Surrogate-model predictions for materials that may not exist

| compound | space group | case | theory | remark | result |
|---|---|---|---|---|---|
| K2Tl2IrS6 | C2/m | - | ML-DFT (r2SCAN) | - | plasma frequency 1.5 eV |
| cubic Ni | #225 | dilute Nb impurity | ML-DFT (r2SCAN) | - | solution energy relative to the elemental solute -0.6 eV |
| amorphous Al58Ge42 oxide | - | - | ML-DFT (r2SCAN) | a learned potential made the glass | predicted gap with tail states 3.7 eV |
| AgSbTeS | Pnma | (103) surface | ML-DFT (r2SCAN) | - | ionization energy 5.1 eV |
| cubic TiFe$_{4}$Ga | #216 | - | ML-DFT (r2SCAN) | - | plasma frequency 3.3 eV |
| tetragonal Nb$_{4}$O$_{5}$ (100)/orthorhombic SrHfO$_{3}$ (010) junction | - | - | ML-r2SCAN+rVV10 | this method failed a lab check | ideal work of separation 2.5 J/m2 |
| C (111) (diamond structure)–Nb (110) interface | - | - | ML-r2SCAN+rVV10 with HSE06 band edges | - | barrier height Φ$_{Bn}$ 4.0 eV |
| (11$\bar{2}$0)-oriented rhombohedral NaHoS$_{2}$ surface | #166 | - | ML-r2SCAN+rVV10 | - | surface energy σ 0.9 J/m2 |
| LaHf2N4 | Pnma | - | ML-DFT (r2SCAN) | - | bulk resistivity at room temperature 89 μΩ-cm |
| rhombohedral Sn | #166 | dilute Mn impurity | ML-r2SCAN+rVV10 | - | solution energy relative to the elemental solute 1.0 eV |
| (205)-oriented monoclinic Ba$_{10}$O$_{13}$ surface | #12 | - | ML-DFT (r2SCAN) | - | surface energy σ 0.5 J/m2 |
| PdTe$_{2}$/CdSe (000$\bar{1}$) | - | - | ML-r2SCAN with HSE06 band edges | this method failed a lab check | barrier height Φ$_{Bn}$ 0.6 eV |
| (100)-oriented tetragonal AgCd$_{2}$AlTe$_{4}$ surface | #121 | - | ML-DFT (r2SCAN) | - | ionization energy 5.5 eV |
| CaRh2B2C | I4/mmm | - | ML-DFT (r2SCAN) | - | bulk resistivity at room temperature 15 μΩ-cm |
| monoclinic NbNi$_{2}$Se$_{3}$ | #11 | - | ML-r2SCAN+rVV10 | - | plasma frequency 1.7 eV |
| Ca4Zr2TeAu3S2 | R3 | neutral vacancy on the Ca sublattice, calcium chemical potential at its upper limit | ML-r2SCAN+rVV10 | - | formation energy 2.3 eV |
| Zr$_{0.5}$Si$_{0.5}$O$_{1.22}$N$_{0.52}$ glass | - | - | ML-r2SCAN with HSE06's shift | a learned potential made the glass; this method failed a lab check | predicted optical gap E$_{opt}$ from Tauc extrapolation 3.8 eV |
| Fm-3m Au(100) on Fd-3m PrMg2(110) | - | - | ML-r2SCAN+rVV10 | this method failed a lab check | ideal work of separation 3.2 J/m2 |
| WIr$_{3}$/c-BN (110) | - | - | ML-r2SCAN with HSE06 band edges | this method failed a lab check | barrier height Φ$_{Bn}$ 3.2 eV |
| pyrope (Mg$_{3}$Al$_{2}$Si$_{3}$O$_{12}$) | - | $\mathrm{Li_{Mg}}$ center | ML-hybrid DFT (HSE06) | further charges may be stable | acceptor ionization energy (0/-) 0.8 eV |
| La3ScSe6 | Cmc21 | - | ML-hybrid DFT (HSE06) | - | electronic contribution to the dielectric constant 6.1 |
| trigonal CsGaAsH | #156 | - | ML-hybrid DFT (HSE06) | - | predicted band gap E$_{g}$ 1.6 eV |
| monoclinic In$_{2}$RuO$_{5}$ | #9 | - | ML-DFT (r2SCAN) | - | predicted band gap E$_{g}$ 0.3 eV |
| Td-WTe$_{2}$–monolayer α-In$_{2}$Se$_{3}$ (octahedral In down) interface | - | - | ML-r2SCAN+rVV10 with HSE06 band edges | this method failed a lab check | barrier height Φ$_{Bn}$ -0.2 eV |
| K0.5Ag0.5TaO3/Ba0.5Pb0.5TiO3 on KTa0.5Nb0.5O3(001) | - | - | an ML model of a dielectric-dependent hybrid+SOC | this method failed a lab check | valence band step from Ba$_{0.5}$Pb$_{0.5}$TiO$_{3}$ to K$_{0.5}$Ag$_{0.5}$TaO$_{3}$ -0.7 eV |
| monoclinic LiC$_{2}$O$_{2}$ | #12 | $\mathrm{F_{O}}$ center, under the most favorable growth conditions for the defect | ML-r2SCAN with HSE06 band edges | further charges may be stable | E$_{form}$ (E$_{F}$ at midgap) 2.8 eV |
| interface of KTa$_{x}$Nb$_{1-x}$O$_{3}$ (x = 0.5) with NaNbO$_{3}$, coherently strained to (001)-oriented CaZr$_{0.25}$Hf$_{0.75}$O$_{3}$ | - | - | an ML model of a dielectric-dependent hybrid+SOC | this method failed a lab check | valence band step from NaNbO$_{3}$ to KTa$_{0.5}$Nb$_{0.5}$O$_{3}$ -0.1 eV |
| Th2IrAu | R-3m | - | ML-DFT (r2SCAN) | - | formation enthalpy -0.9 eV atom⁻¹ |
| Al$_{0.81}$Hf$_{0.19}$O$_{1.2}$N$_{0.26}$ glass | - | - | ML-r2SCAN with HSE06's shift | a learned potential made the glass; this method failed a lab check | predicted optical gap E$_{opt}$ from Tauc extrapolation 4.8 eV |
| Mg2ThGeMo2O12 | I41/a | (101) surface | ML-DFT (r2SCAN) | - | ionization energy 7.3 eV |
| monoclinic MoIrPt$_{2}$ | #12 | - | ML-DFT (r2SCAN) | - | plasma frequency 5.4 eV |
| triclinic GeIrO$_{3}$ | #2 | - | ML-r2SCAN, quasi-harmonic to first order | - | mean linear thermal expansion coefficient at 300 K from r2SCAN 5 10⁻⁶/K |